Estimates, from a fitted model

Each compound, then its ML-estimated static dielectric constant
Sr₃PrNb₃O₁₂: 38.7
HMgVO₄: 7.9
Cd2Co2O5 [Pbcm]: 15.9
CsBiS2O8: 16.4
AlAsO₅Sr: 10.3
Nb₂Ni₄Se₉: 13.8
Sr₂ZnGe₁.₈₈Si₀.₁₂O₇: 8.8
HoTaSnO₆: 19.0
Zn3H2Br6O19: 7.4
MnCoO2: 14.8
LiPr(TeO3)2: 13.3
Sr5Ta2.14Nb1.86O15: 34.8
TaS₂F [#221]: 36.5
Ba₂CaCdSi₂: 27.8
Ca₂ZnWO₆ [#12]: 23.1
BaSr₄Nb₄O₁₅: 53
ScTiNbO₆: 37.7
Fe₂CoSi₂O₇ [#113]: 8.4
Al₀.₇₈B₀.₂₂N: 9.7
Cs0.03Na2.97NbB0.076O4.115: 10.5
Ca₅Ta₂Nb₂O₁₅: 34.0
HGeLaO₄: 12.3
PbSn₀.₂₄Ti₀.₇₆O₃: 254
KBeSeClS₄: 7.5